Read every value below as a machine-learned estimate of what the stated method would give, not as a calculation or measurement. Some random noise has been added.

According to estimated r2SCAN, the segregation energy (negative when the best interface site is more stable than a site inside the semiconductor) for the Te_Si substitutional defect at the amorphous Y0.8Ta0.2O1.7/SiGe3(001) interface (remark: an idealized interface; a learned potential made the glass) equals -1.4 eV.
Based on estimated HSE06, the interstitial detachment energy (cost of moving the added interstitial far from the cluster, all species neutral) for an interstitial Ag atom trapped by the Ga4V complex in germanium is estimated at 3.5 eV.
Estimated r2SCAN | the Cu(111)/anti-rutile-type Ti2N(111) junction incorporating 3.1e14 atoms/cm² of Cl (remark: not checked against measurements) | relaxed work of separation | about 0.3 J/m²
For reference, the estimated HSE06 neutral-pair binding energy (positive when the pair is more stable than its separate neutral parts) for substitutional Cu on the Si site in the first coordination shell of Sn on the Ge sublattice in SiGe (F-43m) is about -0.1 eV.
The dopant segregation energy (positive if the dopant prefers the semiconductor interior to every interface site) obtained with estimated r2SCAN for a single Sc interstitial sitting between the V3Pd film and the Si(110) surface (remark: an idealized interface) is -2.44 eV.
The pair dissociation energy (energy needed to split the neutral pair into isolated neutral defects) for a single Pd atom replacing Cu adjacent to a single Fe atom replacing Cu in cuprite Cu2O, according to estimated HSE06, is 1.16 eV.
This section concerns the Te-on-Si substitution at the plane of contact between amorphous ErLaO3 and Si(001) (remark: an idealized interface; a learned potential made the glass), whose dopant segregation energy (best interface site relative to the semiconductor interior, negative if the interface is preferred) in estimated r2SCAN is -0.9 eV.
Note that the estimated r2SCAN interfacial work of separation (both surfaces relaxed, impurity retained by the one that binds it more strongly) for the Al(001)/B-ended aluminium diboride-type AlB2(0001) junction incorporating 6.4e14 atoms/cm² of O (remark: not checked against measurements) is about 1.1 J/m².
Turning to the Cu3Au(111)/Al-ended Ti2AlN(0001) (211 MAX structure) stack with Mg at 4.0 atoms per nm² between the layers (remark: not checked against measurements), the estimated r2SCAN relaxed work of separation amounts to about 2.2 J/m2.
